Machine-learning estimates, not calculations

a Pnma TiB(101)/P4mm PbTiO3(100) stack was studied in surrogate r²SCAN+rVV10 (remark: this method failed a lab check: work of separation), where its interface separation energy equals 3.3 J/m2. Within surrogate r²SCAN+rVV10, a P6_3/mmc Zr(10-11)/P-3m1 HfS2(0001) stack (remark: this method failed a lab check: work of separation) is found to have an interface separation energy of 2.35 J/m2. Within surrogate r²SCAN+rVV10, Cmcm V2B3(010) on I-42m Cu2CdGeTe4(001) (remark: this method failed a lab check: work of separation) is found to have an interface separation energy of 2.13 J/m2. a Pm-3m HoHg(100)/C2/m Ti8Se3(001) stack was studied in surrogate r²SCAN+rVV10, where its interface separation energy equals 2.77 J/m2. a Fm-3m LaMg3(110)/Cmc2_1 Rb2S3(010) stack was studied in surrogate r²SCAN+rVV10 (remark: this method failed a lab check: work of separation), where its interface separation energy equals 2.4 J/m2. a C2/m TaSb2(10-1)/P6/mmm LaZn5(11-21) stack was studied in surrogate r²SCAN+rVV10, where its interface separation energy equals 1.62 J/m2. Within surrogate r²SCAN+rVV10, an I4/mcm Mo5Si3(100)/Im-3m Ta(110) stack is found to have an interface separation energy of 5.09 J/m2. Within surrogate r²SCAN+rVV10, P-3m1 Ta2C(0001) on P-3c1 Mg4Nb2O9(0001) (remark: this method failed a lab check: work of separation) is found to have an interface separation energy of 3.06 J/m2. Within surrogate r²SCAN+rVV10, I41/amd TbVO4(100) on F-43m AgI(110) is found to have an interface separation energy of 0.45 J/m2. Within surrogate r²SCAN+rVV10, Cmcm ZrSi(010) on P-1 Nb2Se9(001) (remark: this method failed a lab check: work of separation) is found to have an interface separation energy of 0.91 J/m2. Within surrogate r²SCAN+rVV10, a P4_2/nmc HfO2(101)/Pmc2_1 AlGaN2(110) [wurtzite (10-10)] stack is found to have an interface separation energy of 2.04 J/m2. a Fd-3m LaPt2(100)/Fd-3m Ge(100) stack was studied in surrogate r²SCAN+rVV10 (remark: this method failed a lab check: work of separation), where its interface separation energy equals 2.6 J/m2. a R-3m Bi4Se3(0001)/Pm-3m TbZn(111) stack was studied in surrogate r²SCAN+rVV10, where its interface separation energy equals 2.78 J/m2. a P4_2/mnm V8N(100)/P6_222 TaGe2(0001) stack was studied in surrogate r²SCAN+rVV10, where its interface separation energy equals 4.59 J/m2. an I4/mcm Co2B(110)/I4/mcm CuAl2(110) stack was studied in surrogate r²SCAN+rVV10, where its interface separation energy equals 4.05 J/m2. a R-3m RbSmSe2(10-14)/C2/c SrAl4O7(001) stack was studied in surrogate r²SCAN+rVV10, where its interface separation energy equals 0.87 J/m2. Within surrogate r²SCAN+rVV10, a Pm-3m HoHg(110)/P6/mmm MgB2(10-11) stack is found to have an interface separation energy of 2.21 J/m2. Within surrogate r²SCAN+rVV10, a Pnma CaTiO3(010)/P4/nmm NdSF(001) stack is found to have an interface separation energy of 1.29 J/m2. Within surrogate r²SCAN+rVV10, a Pm-3m HfIr3(111)/Cmc2_1 Si2N2O(100) stack (remark: this method failed a lab check: work of separation) is found to have an interface separation energy of 3.41 J/m2. Pm-3m BaMoO3(100) on Fd-3m LiGa(100) was studied in surrogate r²SCAN+rVV10, where its interface separation energy equals 1.69 J/m2. Within surrogate r²SCAN+rVV10, a P4_2/nmc ZrO2(001)/P-31m CdAs2O6(10-11) stack is found to have an interface separation energy of 0.95 J/m2. a Pnma LaAsTe(001)/Pnma SrHfO3(010) stack was studied in surrogate r²SCAN+rVV10, where its interface separation energy equals 1.44 J/m2. Within surrogate r²SCAN+rVV10, a Fm-3m Rh(111)/Fm-3m PtSn2(111) stack is found to have an interface separation energy of 2.68 J/m2. a Pm-3m ScAl3(100)/Pnnm CaCl2(010) stack was studied in surrogate r²SCAN+rVV10 (remark: this method failed a lab check: work of separation), where its interface separation energy equals 0.66 J/m2. a P2_1/m ZrTe3(001)/Pnma CaZrO3(001) stack was studied in surrogate r²SCAN+rVV10 (remark: this method failed a lab check: work of separation), where its interface separation energy equals 0.43 J/m2. P63/mmc NiAs(10-10) on I-43d Bi4Si3O12(110) was studied in surrogate r²SCAN+rVV10 (remark: this method failed a lab check: work of separation), where its interface separation energy equals 0.62 J/m2. Pm-3m CsHgF3(100) on P42/mnm MgH2(100) was studied in surrogate r²SCAN+rVV10, where its interface separation energy equals 2.01 J/m2. a P6/mmm TaB2(10-12)/P2_13 PdGa(100) stack was studied in surrogate r²SCAN+rVV10, where its interface separation energy equals 2.83 J/m2. a Fm-3m K2PdCl6(111)/P-3m1 CaI2(0001) stack was studied in surrogate r²SCAN+rVV10, where its interface separation energy equals 0.17 J/m2. a P6_3mc GaN(10-10)/Pnma CaTiO3(010) stack was studied in surrogate r²SCAN+rVV10, where its interface separation energy equals 1.49 J/m2. a Fm-3m Au(111)/P6_3/mmc LiNbO2(0001) stack was studied in surrogate r²SCAN+rVV10 (remark: this method failed a lab check: work of separation), where its interface separation energy equals 1.14 J/m2. Within surrogate r²SCAN+rVV10, a Fd-3m LuRh2(100)/Pnma NiSi(001) stack is found to have an interface separation energy of 4.53 J/m2.